Crystal & Symmetry & Method & Remark & Result \\
\hline
Y$_4$AlGaIr$_4$ & P4/mmm, no. 123 & ML-r2SCAN & - & 11 component of the elastic stiffness tensor in Voigt notation 188 GPa \\
HoRh$_3$B$_2$ & P6/mmm, no. 191 & ML-r2SCAN & - & ⟨ε$_2$^inter⟩ (800–2500 nm) 30.0 \\
Co$_6$RhIr & P$\bar{6}$m2, no. 187 & ML-r2SCAN & - & universal anisotropy 0.29 \\
Na$_3$Mg$_2$ZnAs$_3$ & P3m1, no. 156 & ML-r2SCAN & - & cohesive energy E$_c$ 2.57 eV atom⁻¹ \\
AuMn2Se4 & Fd-3m & ML-r2SCAN & - & transport spin polarization 92 % \\
Fm-3m Pt(110) on R-3 CaSnF6(01-12), fit 2 & - & ML-r2SCAN+rVV10 with HSE06 band edges & this method failed a lab check & hole Schottky barrier 6.46 eV \\
MnNi5 & Cmmm & ML-r2SCAN & - & visible light transmittance of a 10 nm film 17.9 % \\
Zr$_2$Ga$_3$Mn$_3$ & Pmmm, no. 47 & ML-r2SCAN & - & Im ε$_{inter}$ at ħω = 2 eV 21.3 \\